# Learned estimates of DFT results for known or invented materials (not calculations)

Within ML-r2SCAN, amorphous SiO₂-Al₂O₃-La₂O₃ (molar ratio 61.1:20.8:18.1) (remark: a learned potential made the glass) is found to have a form. energy of -3.2 eV atom⁻¹.

amorphous S₅₀Sb₃₁Ge₁₉ was studied in ML-r2SCAN+D3 (remark: a learned potential made the glass), where its form. energy equals -0.2 eV atom⁻¹.

amorphous Al61Si39 oxynitride with 24% N was studied in ML-r2SCAN (remark: a learned potential made the glass), where its form. energy equals -2.5 eV atom⁻¹.

Within ML-r2SCAN, SiTiLaON glass (30.8 at.% Si, 2.1 at.% Ti, 1.4 at.% La, 61.8 at.% O and 3.9 at.% N) (remark: a learned potential made the glass) is found to have a form. energy of -2.8 eV atom⁻¹.

Within ML-r2SCAN+D3, amorphous S₃₇Ga₃₁Ge₂₂Se₁₀ (remark: a learned potential made the glass) is found to have a form. energy of -0.4 eV atom⁻¹.

amorphous TeO₂-Al₂O₃-La₂O₃ (molar ratio 91.3:6:2.7) was studied in ML-r2SCAN (remark: a learned potential made the glass), where its form. energy equals -1.7 eV atom⁻¹.

amorphous SiO₂-Sc₂O₃-Al₂O₃ (molar ratio 75.8:19.9:4.3) was studied in ML-r2SCAN (remark: a learned potential made the glass), where its form. energy equals -3.1 eV atom⁻¹.

amorphous Al₀.₄₄Sc₀.₃₈Y₀.₁₈O₁.₀₉N₀.₂₇ was studied in ML-r2SCAN (remark: a learned potential made the glass), where its form. energy equals -3.0 eV atom⁻¹.

amorphous As₄₉Se₄₄Si₇ was studied in ML-r2SCAN+D3 (remark: a learned potential made the glass), where its form. energy equals -0.1 eV atom⁻¹.

amorphous S₇₂Ge₂₈ was studied in ML-r2SCAN+D3 (remark: a learned potential made the glass), where its form. energy equals -0.2 eV atom⁻¹.

Within ML-r2SCAN, amorphous Al₀.₅₂Si₀.₂₇Y₀.₂₁O₀.₈₂N₀.₅₅ (remark: a learned potential made the glass) is found to have a form. energy of -2.4 eV atom⁻¹.

Within ML-r2SCAN, amorphous Ge₀.₉₅Ta₀.₀₅O₁.₃₅N₀.₄₅ (remark: a learned potential made the glass) is found to have a form. energy of -1.7 eV atom⁻¹.

amorphous Se₇₇Ge₁₄As₉ was studied in ML-r2SCAN+D3 (remark: a learned potential made the glass), where its form. energy equals -0.1 eV atom⁻¹.

Within ML-r2SCAN, amorphous La52Si27Al21 oxynitride with 20% N (remark: a learned potential made the glass) is found to have a form. energy of -3.0 eV atom⁻¹.

Within ML-r2SCAN, amorphous Si₀.₆₄Sr₀.₂₉Ti₀.₀₇O₁.₂₆N₀.₃ (remark: a learned potential made the glass) is found to have a form. energy of -2.7 eV atom⁻¹.

amorphous Al49Sb39Y12 oxide was studied in ML-r2SCAN (remark: a learned potential made the glass), where its form. energy equals -2.6 eV atom⁻¹.

amorphous Si₀.₆₅Y₀.₃₅O₁.₁₃N₀.₄₆ was studied in ML-r2SCAN (remark: a learned potential made the glass), where its form. energy equals -2.6 eV atom⁻¹.

Within ML-r2SCAN+D3, amorphous Se₆₅Sb₁₈Te₁₀Ga₇ (remark: a learned potential made the glass) is found to have a form. energy of -0.1 eV atom⁻¹.

Within ML-r2SCAN, amorphous Sb47Al37Y16 oxide (remark: a learned potential made the glass) is found to have a form. energy of -2.5 eV atom⁻¹.

Within ML-r2SCAN, amorphous La₂O₃-Al₂O₃-Ta₂O₅ (molar ratio 61:34:5) (remark: a learned potential made the glass) is found to have a form. energy of -3.4 eV atom⁻¹.

Within ML-r2SCAN, amorphous Y₂O₃-SiO₂-La₂O₃ (molar ratio 50.8:43.8:5.5) (remark: a learned potential made the glass) is found to have a form. energy of -3.5 eV atom⁻¹.

Within ML-r2SCAN, amorphous SiO₂-ZrO₂-SrO (molar ratio 77:13:10) (remark: a learned potential made the glass) is found to have a form. energy of -3.0 eV atom⁻¹.

Within ML-r2SCAN, amorphous Sc₀.₇₁La₀.₂₉O₁.₀₇N₀.₂₉ (remark: a learned potential made the glass) is found to have a form. energy of -3.0 eV atom⁻¹.

Within ML-r2SCAN+D3, amorphous As₄₈S₄₂Ge₁₀ (remark: a learned potential made the glass) is found to have a form. energy of -0.1 eV atom⁻¹.